These calculated values have been blurred a little, so none is exact

Compound, Symmetry, Case, Method, Remark, Result
diamond-cubic Ge, Fd-3m, F_{i}-V_{Ge}, approximate HSE, -, E_b for (V_{Ge}-F_{i})³⁻ from V_{Ge}²⁻ + F_{i}¹⁻ (> 0 is attractive) 1.02 eV
zinc-blende GaAs, -, V_{As}-Cu_{Ga}, approximate HSE, the host may rearrange around Cu_Ga–v_As(-3); v_As can rearrange into a lower defect, E_b for Fermi level at the conduction band minimum (> 0 is attractive) 0.48 eV
diamond cubic Si, Fd-3m, V_{Si}-Se_{Si}, approximate HSE, -, E_b for (Se_{Si}-V_{Si})¹⁻ from Se_{Si}⁰ + V_{Si}¹⁻ (> 0 is attractive) 2.79 eV
2H-MoS2, P6_3/mmc, H_{i}-V_{Mo}, approximate HSE, -, E_b for (V_{Mo}-H_{i})⁰ from V_{Mo}¹⁻ + H_{i}¹⁺ (> 0 is attractive) 1.28 eV
ZB InP, -, H_{i}-Be_{In}, approximate HSE, -, E_b for (Be_{In}-H_{i})⁰ from Be_{In}¹⁻ + H_{i}¹⁺ (> 0 is attractive) 1 eV
cubic Y2O3, -, H_{i}-V_{O}, approximate HSE, -, E_b for (V_{O}-H_{i})³⁺ from V_{O}²⁺ + H_{i}¹⁺ (> 0 is attractive) -0.39 eV
monoclinic HfO2, -, Ta_{Hf}-Ba_{Hf}, approximate HSE, the host may rearrange around Ba_Hf–Ta_Hf(+1); the host may rearrange around Ba_Hf(0), E_b for (Ba_{Hf}-Ta_{Hf})¹⁺ from Ba_{Hf}⁰ + Ta_{Hf}¹⁺ (> 0 is attractive) 0.45 eV
hexagonal La2O3, P-3m1, Hf on La's site next to interstitial H, approximate HSE, -, E_b for (Hf_{La}-H_{i})⁰ from Hf_{La}¹⁺ + H_{i}¹⁻ (> 0 is attractive) 0.85 eV
hexagonal GaN, -, Ge_{Ga}-Ca_{Ga}, approximate HSE, -, E_b for Fermi level at the conduction band minimum (> 0 is attractive) 0.45 eV
baddeleyite (ZrO2), -, V_{Zr}-Nb_{Zr}, approximate HSE, v_Zr can rearrange into a lower defect, E_b for (Nb_{Zr}-V_{Zr})⁴⁻ from Nb_{Zr}⁰ + V_{Zr}⁴⁻ (> 0 is attractive) 0.84 eV
3C-GaP, -, Zn_{Ga}-Zn_{Ga}, approximate HSE, -, E_b for Fermi level at the conduction band minimum (> 0 is attractive) -0.42 eV
C, Fd-3m, Si_{C}-Al_{C}, approximate HSE, -, E_b for (Al_{C}-Si_{C})³⁻ from Al_{C}¹⁻ + Si_{C}⁰ + 2 e⁻ (> 0 is attractive) -3.69 eV